ML-DFT-r2SCAN predicts that a-Ti0.7Ta0.3O2.15 (remark: a learned potential made the glass) has a static dielectric constant of 26.8.

ML-DFT-r2SCAN predicts that a-Al0.64W0.27Sr0.09O1.86 (remark: a learned potential made the glass) has a static dielectric constant of 8.9.

ML-DFT-r2SCAN gives a-As0.57Se0.3Ge0.13 (remark: a learned potential made the glass) a static dielectric constant of 12.9.

ML-DFT-r2SCAN predicts that a-Se0.68As0.12Zr0.11Ag0.09 (remark: a learned potential made the glass) has a static dielectric constant of 16.4.

ML-DFT-r2SCAN predicts that amorphous Ge50In14Se36 (remark: a learned potential made the glass) has a static dielectric constant of 25.1.

ML-DFT-r2SCAN predicts that amorphous Zn81Al19 oxide (remark: a learned potential made the glass) has a static dielectric constant of 11.2.

ML-DFT-r2SCAN gives amorphous Sn6Sb94 (remark: a learned potential made the glass) a static dielectric constant of 35.1.

ML-DFT-r2SCAN predicts that amorphous Pb14As16Te70 (remark: a learned potential made the glass) has a static dielectric constant of 36.3.

ML-DFT-r2SCAN predicts that a-Nb0.54As0.46 (remark: a learned potential made the glass) has a static dielectric constant of 18.8.

ML-DFT-r2SCAN predicts that a-Si0.44B0.41Zr0.15O1.79 (remark: a learned potential made the glass) has a static dielectric constant of 5.17.

ML-DFT-r2SCAN gives amorphous Co52Si35Na13 oxide (remark: a learned potential made the glass) a static dielectric constant of 8.1.

ML-DFT-r2SCAN predicts that a-La0.57Ta0.43O1.93 (remark: a learned potential made the glass) has a static dielectric constant of 21.7.

ML-DFT-r2SCAN gives amorphous tantalum aluminum oxynitride (Ta0.97Al0.03O0.652N1.212) (remark: a learned potential made the glass) a static dielectric constant of 26.0.

ML-DFT-r2SCAN gives amorphous Sr56Al36Ge8 oxide (remark: a learned potential made the glass) a static dielectric constant of 11.2.

ML-DFT-r2SCAN gives amorphous La50H50 at 2.124 g/cm³ (remark: a learned potential made the glass) a static dielectric constant of 16.1.

ML-DFT-r2SCAN gives a-Zn0.75Y0.13W0.12O1.3 (remark: a learned potential made the glass) a static dielectric constant of 15.4.

ML-DFT-r2SCAN predicts that a-C-Si (41 at.% Si, balance C, density 2.670 g/cm³) (remark: a learned potential made the glass) has a static dielectric constant of 12.6.

ML-DFT-r2SCAN predicts that amorphous Ta39Hf34Si27 oxide (remark: a learned potential made the glass) has a static dielectric constant of 12.3.

ML-DFT-r2SCAN predicts that a-Ti0.53Al0.47O1.77 (remark: a learned potential made the glass) has a static dielectric constant of 18.2.

ML-DFT-r2SCAN gives amorphous Hf73Zn13La11Ba3 oxynitride with 34% N (remark: a learned potential made the glass) a static dielectric constant of 22.2.

ML-DFT-r2SCAN predicts that amorphous Ti11Se89 (remark: a learned potential made the glass) has a static dielectric constant of 10.2.

ML-DFT-r2SCAN predicts that a-Se0.42Sb0.37In0.21 (remark: a learned potential made the glass) has a static dielectric constant of 35.5.

ML-DFT-r2SCAN gives amorphous Si43B21Al20Co16 oxide (remark: a learned potential made the glass) a static dielectric constant of 5.03.

ML-DFT-r2SCAN gives amorphous H35B22N33C10 at 2.002 g/cm³ (remark: a learned potential made the glass) a static dielectric constant of 5.24.